{"compound": "Ca3Al3TaGe2O14", "space_group": "P321", "system": "Cl on O's site", "method": "ML-DD-RSH-CAM", "remark": "further charges may be stable", "(+1/0) donor level above the valence band [eV]": 6.19}
{"compound": "Cd2GeSiAs4", "space_group": "I-4", "system": "Eu on Cd's site", "method": "ML-HSE06", "remark": "further charges may be stable", "(+1/0) donor level above the valence band [eV]": 0.20}
{"compound": "monoclinic Y2OS2", "space_group": "No. 14", "system": "Zr(Y) defect", "method": "ML-HSE06", "remark": "further charges may be stable", "(+1/0) donor level above the valence band [eV]": 2.90}
{"compound": "MgSnP2", "space_group": "Pmc21", "system": "O on P's site", "method": "ML-HSE06", "remark": "further charges may be stable", "(+1/0) donor level above the valence band [eV]": 0.82}
{"compound": "orthorhombic ordered Mg0.5Zn0.5Te", "space_group": "No. 26", "system": "Te(i) defect", "method": "ML-HSE06", "remark": "further charges may be stable", "(+1/0) donor level above the valence band [eV]": 0.33}
{"compound": "monoclinic Nb2ZrZnO8", "space_group": "No. 3", "system": "C(O) defect", "method": "ML-r2SCAN with HSE06 band edges", "remark": "further charges may be stable", "(+1/0) donor level above the valence band [eV]": 3.20}
{"compound": "hexagonal TiC2O6", "space_group": "No. 194", "system": "F(O) defect", "method": "ML-DD-RSH-CAM", "remark": "further charges may be stable", "(+1/0) donor level above the valence band [eV]": 4.04}
{"compound": "tetragonal Li4OBr2", "space_group": "No. 139", "system": "Br(i) defect", "method": "ML-DD-RSH-CAM", "remark": "further charges may be stable", "(+1/0) donor level above the valence band [eV]": 2.90}
{"compound": "zinc blende AlN", "system": "Si(Al) defect", "method": "ML-DD-RSH-CAM", "remark": "further charges may be stable", "(+1/0) donor level above the valence band [eV]": 5.34}
{"compound": "ZnIn2Se2S2", "space_group": "P1", "system": "Li on Zn's site", "method": "ML-DD-RSH-CAM", "remark": "further charges may be stable", "(+1/0) donor level above the valence band [eV]": 0.25}
{"compound": "tetragonal AlGaAg2Te4", "space_group": "No. 82", "system": "Co(Ga) defect", "method": "ML-r2SCAN+rVV10 with HSE06 band edges", "remark": "further charges may be stable", "(+1/0) donor level above the valence band [eV]": 0.01}
{"compound": "monoclinic TaSrF7", "space_group": "No. 11", "system": "F(i) defect", "method": "ML-HSE06", "remark": "further charges may be stable", "(+1/0) donor level above the valence band [eV]": 1.10}
{"compound": "ZnSnSbAs", "space_group": "Cc", "system": "Mn on Zn's site", "method": "ML-HSE06", "remark": "further charges may be stable", "(+1/0) donor level above the valence band [eV]": 0.01}
{"compound": "IrAsS", "space_group": "P213", "system": "interstitial Ir", "method": "ML-HSE06", "remark": "further charges may be stable", "(+1/0) donor level above the valence band [eV]": 1.16}
{"compound": "rhombohedral SnCaS2", "space_group": "No. 148", "system": "Sn(i) defect", "method": "ML-HSE06", "remark": "further charges may be stable", "(+1/0) donor level above the valence band [eV]": 0.89}
{"compound": "orthorhombic Te2SeO7", "space_group": "No. 31", "system": "I(Te) defect", "method": "ML-HSE06", "remark": "further charges may be stable", "(+1/0) donor level above the valence band [eV]": 1.31}